At the ML-DFT (r2SCAN) level, CsCu3SiGeSeS6 (P21/c, no. 14) shows a lattice vibrational free energy at 50 K of 37.1 meV per atom.
According to ML-DFT (r2SCAN), HfPt2 (Cmcm) has a lattice vibrational free energy at 50 K of 18.8 meV per atom.
According to ML-r2SCAN+rVV10, CuAgPdPbF10 (C2/c, no. 15) has a lattice vibrational free energy at 50 K of 43.8 meV per atom.
At the ML-DFT (r2SCAN) level, NaNdP4O12 (P-43n) shows a lattice vibrational free energy at 50 K of 94.8 meV per atom.
At the ML-r2SCAN+U level, RbMg3Fe3P3O15 (P1) shows a lattice vibrational free energy at 50 K of 83.0 meV per atom.
At the ML-DFT (r2SCAN) level, Sr2Zn(PO4)(OH) (P21/c, no. 14) shows a lattice vibrational free energy at 50 K of 90.0 meV per atom.
According to ML-DFT (r2SCAN), Sr2CuF6 (Cmce, no. 64) has a lattice vibrational free energy at 50 K of 43.5 meV per atom.
At the ML-r2SCAN+rVV10 level, SnTeS4 (P2/c, no. 13) shows a lattice vibrational free energy at 50 K of 33.8 meV per atom.
According to ML-DFT (r2SCAN), Sr3Sc4O9 (P6422, no. 181) has a lattice vibrational free energy at 50 K of 58.3 meV per atom.
At the ML-DFT (r2SCAN) level, Ba9Ca17CrO27 (Cm) shows a lattice vibrational free energy at 50 K of 45.7 meV per atom.
At the ML-DFT (r2SCAN) level, LaLuO3 (Ibca, no. 73) shows a lattice vibrational free energy at 50 K of 51.6 meV per atom.
At the ML-DFT (r2SCAN) level, Cs2Sr2Cu3F15 (Immm) shows a lattice vibrational free energy at 50 K of 45.9 meV per atom.
According to ML-r2SCAN+rVV10, Li2Te2 (P63/mmc) has a lattice vibrational free energy at 50 K of 25.9 meV per atom.
According to ML-r2SCAN+U, NiCoFeO4 (P4122, no. 91) has a lattice vibrational free energy at 50 K of 69.7 meV per atom.
At the ML-DFT (r2SCAN) level, KNiIn2 (Cmcm, no. 63) shows a lattice vibrational free energy at 50 K of 20.2 meV per atom.
At the ML-r2SCAN+U level, ZnNiF4 (Cmmm, no. 65) shows a lattice vibrational free energy at 50 K of 51.0 meV per atom.